Task: estimate the ML-DFT-r2SCAN result for monoclinic O6Sc3Y [P2_1/m, no. 11] (temp. 300 K).
Answer: heat-capacity-weighted relative anharmonic linewidth (% of phonon frequency) 1.93

Task: estimate the ML-DFT-r2SCAN result for triclinic AsBiMgO5 [P-1, no. 2] (temp. 300 K).
Answer: heat-capacity-weighted relative anharmonic linewidth (% of phonon frequency) 1.96

Task: estimate the ML-DFT-r2SCAN result for SrCa2(GeO3)2F2 [Cmcm] (at 300 K).
Answer: heat-capacity-weighted relative anharmonic linewidth (% of phonon frequency) 3.24

Task: estimate the ML-DFT-r2SCAN result for triclinic Al3BiCa3O9 [P-1, no. 2] (temp. 300 K).
Answer: heat-capacity-weighted relative anharmonic linewidth (% of phonon frequency) 3.57

Task: estimate the ML-DFT-r2SCAN result for Li2SnO3 [C2/c] (at 300 K).
Answer: heat-capacity-weighted relative anharmonic linewidth (% of phonon frequency) 7.11

Task: estimate the ML-DFT-r2SCAN result for cubic Hf3Pt3Sb4 [I-43d, no. 220] (temp. 300 K).
Answer: heat-capacity-weighted relative anharmonic linewidth (% of phonon frequency) 1.69

Q: What does ML-DFT-r2SCAN give for hexagonal CuLiS2 [P6_3/mmc, no. 194] (temp. 300 K)?
A: The heat-capacity-weighted relative anharmonic linewidth (% of phonon frequency) is 4.73.

Task: estimate the ML-r2SCAN+rVV10 result for LiMg2BiSe4 [I-42m] (at 300 K).
Answer: heat-capacity-weighted relative anharmonic linewidth (% of phonon frequency) 2.51

Q: What does ML-r2SCAN+rVV10 give for Ba3YAlS6 [R-3c] (at 300 K)?
A: The heat-capacity-weighted relative anharmonic linewidth (% of phonon frequency) is 2.04.

Task: estimate the ML-r2SCAN+rVV10 result for monoclinic AsCa4N2SbZn2 [P2_1/m, no. 11] (temp. 300 K).
Answer: heat-capacity-weighted relative anharmonic linewidth (% of phonon frequency) 2.03

Task: estimate the ML-r2SCAN+rVV10 result for Li2MgAs2Te6 [C2/c] (at 300 K).
Answer: heat-capacity-weighted relative anharmonic linewidth (% of phonon frequency) 5.96

Task: estimate the ML-r2SCAN+U result for rhombohedral Fe3O8RhSr2 [R-3m, no. 166] (temp. 300 K).
Answer: heat-capacity-weighted relative anharmonic linewidth (% of phonon frequency) 2.28

Task: estimate the ML-r2SCAN+U result for tetragonal O6PVZr [P4_2nm, no. 102] (temp. 300 K).
Answer: heat-capacity-weighted relative anharmonic linewidth (% of phonon frequency) 2.08

Q: What does ML-r2SCAN+rVV10 give for Ag2ZnI4 [Pmn21] (at 300 K)?
A: The heat-capacity-weighted relative anharmonic linewidth (% of phonon frequency) is 6.82.

Q: What does ML-DFT-r2SCAN give for clinopyroxene CaCoGe2O6 (temp. 300 K)?
A: The heat-capacity-weighted relative anharmonic linewidth (% of phonon frequency) is 1.92.

Q: What does ML-DFT-r2SCAN give for triclinic Au6Br24HgMg2 [P-1, no. 2] (temp. 300 K)?
A: The heat-capacity-weighted relative anharmonic linewidth (% of phonon frequency) is 4.99.

Q: What does ML-r2SCAN+rVV10 give for tetragonal BiBr3O [P4_2/mnm, no. 136] (temp. 300 K)?
A: The heat-capacity-weighted relative anharmonic linewidth (% of phonon frequency) is 6.42.

Q: What does ML-DFT-r2SCAN give for GaSF [P4/nmm] (at 300 K)?
A: The heat-capacity-weighted relative anharmonic linewidth (% of phonon frequency) is 3.08.

Q: What does ML-DFT-r2SCAN give for tetragonal AgAlCd2O4 [I-4, no. 82] (temp. 300 K)?
A: The heat-capacity-weighted relative anharmonic linewidth (% of phonon frequency) is 5.75.

Task: estimate the ML-r2SCAN+U result for monoclinic AlCrGaO6Rh [P2_1/c, no. 14] (temp. 300 K).
Answer: heat-capacity-weighted relative anharmonic linewidth (% of phonon frequency) 0.86

Task: estimate the ML-DFT-r2SCAN result for triclinic Ba5Hf2N6 [P-1, no. 2] (temp. 300 K).
Answer: heat-capacity-weighted relative anharmonic linewidth (% of phonon frequency) 3.88

Q: What does ML-DFT-r2SCAN give for ScWN3 [R3c] (at 300 K)?
A: The heat-capacity-weighted relative anharmonic linewidth (% of phonon frequency) is 1.76.

Task: estimate the ML-DFT-r2SCAN result for pyrochlore terbium stannate (temp. 300 K).
Answer: heat-capacity-weighted relative anharmonic linewidth (% of phonon frequency) 3.74

Task: estimate the ML-r2SCAN+rVV10 result for tetragonal LiSe4TmZr [P4_122, no. 91] (temp. 300 K).
Answer: heat-capacity-weighted relative anharmonic linewidth (% of phonon frequency) 2.58

Task: estimate the ML-r2SCAN+rVV10 result for tetragonal BaO2Se [P-42_1m, no. 113] (temp. 300 K).
Answer: heat-capacity-weighted relative anharmonic linewidth (% of phonon frequency) 3.86

Q: What does ML-DFT-r2SCAN give for orthorhombic BiNdS3 [Pnma, no. 62] (temp. 300 K)?
A: The heat-capacity-weighted relative anharmonic linewidth (% of phonon frequency) is 3.00.

Q: What does ML-DFT-r2SCAN give for Zn2Si3O8 [C2/c] (at 300 K)?
A: The heat-capacity-weighted relative anharmonic linewidth (% of phonon frequency) is 1.83.

Task: estimate the ML-r2SCAN+U result for monoclinic Co3MnO5 [P2_1/m, no. 11] (temp. 300 K).
Answer: heat-capacity-weighted relative anharmonic linewidth (% of phonon frequency) 1.24

Q: What does ML-DFT-r2SCAN give for tetragonal Ba5P2Se6 [I4_1/amd, no. 141] (temp. 300 K)?
A: The heat-capacity-weighted relative anharmonic linewidth (% of phonon frequency) is 3.08.

Task: estimate the ML-DFT-r2SCAN result for orthorhombic BNa2RbS3 [Pnma, no. 62] (temp. 300 K).
Answer: heat-capacity-weighted relative anharmonic linewidth (% of phonon frequency) 6.99

Task: estimate the ML-DFT-r2SCAN result for orthorhombic La3O8V3 [Cmc2_1, no. 36] (temp. 300 K).
Answer: heat-capacity-weighted relative anharmonic linewidth (% of phonon frequency) 2.57

Q: What does ML-r2SCAN+U give for monoclinic Cr2GeO12Sn2Ti [Pc, no. 7] (temp. 300 K)?
A: The heat-capacity-weighted relative anharmonic linewidth (% of phonon frequency) is 1.58.